Values estimated by a neural network for materials that may not exist:

Formula	Theory	Remark	Mean bond length [Å]
amorphous Ta16As39Te45	ML-r2SCAN+rVV10	a learned potential made the glass	2.620
a-Si46P31Al23	ML-r²SCAN	a learned potential made the glass	2.435
amorphous 75HfO2–13PbO–12GeO2 (mol%)	ML-r2SCAN+rVV10	a learned potential made the glass	2.130
amorphous 36.6B2O3–26Ga2O3–37.4WO3 (mol%)	ML-r2SCAN+rVV10	a learned potential made the glass	1.693
amorphous 87TiO2–13GeO2 (mol%)	ML-r2SCAN+rVV10	a learned potential made the glass	1.918
a-Sb47As8Te42S3	ML-r2SCAN+rVV10	a learned potential made the glass	2.852
amorphous 38.6In2O3–47.1ZnO–10TiO2–4.3Ga2O3 (mol%)	ML-r2SCAN+rVV10	a learned potential made the glass	2.081
amorphous 31.1Al2O3–51.9HfO2–17Ta2O5 (mol%)	ML-r2SCAN+rVV10	a learned potential made the glass	1.972
amorphous 53PbO–20.5Al2O3–26.5HfO2 (mol%)	ML-r2SCAN+rVV10	a learned potential made the glass	2.152
amorphous Si59C21N20 at 2.398 g/cm³	ML-r2SCAN+rVV10	a learned potential made the glass	1.980
amorphous Ba19Te81	ML-r2SCAN+rVV10	a learned potential made the glass	2.913
amorphous 92Al2O3–8La2O3 (mol%)	ML-r2SCAN+rVV10	a learned potential made the glass	1.897
amorphous 57.3ZrO2–22Ta2O5–20.7TiO2 (mol%)	ML-r2SCAN+rVV10	a learned potential made the glass	2.048
a-Si0.62Ca0.26B0.12O0.672N0.672	ML-r2SCAN+rVV10	a learned potential made the glass	1.948
amorphous Co42Fe41B17	ML-r²SCAN	a learned potential made the glass	2.460
a-Si51Co9N28O12 (mass density 2.235 g cm⁻³)	ML-r2SCAN+rVV10	a learned potential made the glass	1.928